Machine-learning estimates, not calculations

Ag (110) with a WSi$_2$ (110) overlayer by ML-estimated r2SCAN+rVV10 → interface separation energy 2.3 J m⁻²
P6/mmm LaZn5(11-21) on Pmmn Cu3Al(100) by ML-estimated r2SCAN+rVV10 → interface separation energy 2.79 J m⁻²
Zr$_2$N$_2$S (0001) with a Nb (110) overlayer by ML-estimated r2SCAN+rVV10 (remark: this method failed a lab check: work of separation) → interface separation energy 3.28 J m⁻²
InSb (100) with a bcc W (100) overlayer by ML-estimated r2SCAN+rVV10 (remark: this method failed a lab check: work of separation) → interface separation energy 3.33 J m⁻²
Os (0001)/CuAl2-type Ni$_2$B (112) by ML-estimated r2SCAN+rVV10 (remark: this method has passed no lab check, and failed one on pairs that react) → work of interfacial separation per unit area 4.82 J m⁻²
PbF$_2$ (110) with a ZrRu (110) overlayer by ML-estimated r2SCAN+rVV10 (remark: this method failed a lab check: work of separation) → interface separation energy 2.04 J m⁻²
Mg$_2$Si (110) with a SiGe (110) overlayer by ML-estimated r2SCAN+rVV10 → interface separation energy 1.79 J m⁻²
ZnTe (111)B with a Re (0001) overlayer by ML-estimated r2SCAN+rVV10 (remark: this method failed a lab check: work of separation) → interface separation energy 2.16 J m⁻²
P6/mmm VB2(10-12) on P63/mmc Hf(10-11) by ML-estimated r2SCAN+rVV10 → interface separation energy 5.46 J m⁻²
SrMnO$_3$ (100) with a NiSi$_3$P$_4$ (100) overlayer by ML-estimated r2SCAN+rVV10 → interface separation energy 1.74 J m⁻²
CaCN$_2$ (01$\bar{1}$2) with a monoclinic BiVO$_4$ (010) overlayer by ML-estimated r2SCAN+rVV10 → interface separation energy 0.85 J m⁻²
Zr (0001)/rock salt-type TaC (110) by ML-estimated r2SCAN+rVV10 (remark: this method has passed no lab check, and failed one on pairs that react) → work of interfacial separation per unit area 5.36 J m⁻²
Fd-3m Lu2Ti2O7(100) on Fm-3m NaF(100) by ML-estimated r2SCAN+rVV10 → interface separation energy 0.46 J m⁻²
NbAs$_2$ (10$\bar{1}$) with a ThN (100) overlayer by ML-estimated r2SCAN+rVV10 → interface separation energy 2.04 J m⁻²
AlN (10$\bar{1}$0) with a Zn (0001) overlayer by ML-estimated r2SCAN+rVV10 (remark: this method failed a lab check: work of separation) → interface separation energy 1.45 J m⁻²
Cr$_3$C (010) with a TaO$_2$ (101) overlayer by ML-estimated r2SCAN+rVV10 → interface separation energy 3.2 J m⁻²
ZnTe (100) with a VN (100) overlayer by ML-estimated r2SCAN+rVV10 (remark: this method failed a lab check: work of separation) → interface separation energy 0.61 J m⁻²
NiSi$_2$ (110) with an InTe (111) overlayer by ML-estimated r2SCAN+rVV10 → interface separation energy 1.19 J m⁻²
LaRh (010) with a V (110) overlayer by ML-estimated r2SCAN+rVV10 → interface separation energy 2.84 J m⁻²
P21/c As2Se3(010) on P-4m2 InGaAs2(100) [zincblende (110)] by ML-estimated r2SCAN+rVV10 → interface separation energy 0.4 J m⁻²
NaHF$_2$ (01$\bar{1}$2) with a Ti$_4$O$_5$ (101) overlayer by ML-estimated r2SCAN+rVV10 (remark: this method failed a lab check: work of separation) → interface separation energy 1.14 J m⁻²
CuGaO$_2$ (01$\bar{1}$2) with a SiC (100) [F$\bar{4}$3m] overlayer by ML-estimated r2SCAN+rVV10 → interface separation energy 3.02 J m⁻²
trigonal GeO$_2$ (10$\bar{1}$0) with a TaO$_2$ (100) overlayer by ML-estimated r2SCAN+rVV10 (remark: this method failed a lab check: work of separation) → interface separation energy 2.73 J m⁻²
RuGe (100) with a NbTe$_4$ (100) overlayer by ML-estimated r2SCAN+rVV10 (remark: this method failed a lab check: work of separation) → interface separation energy 1.34 J m⁻²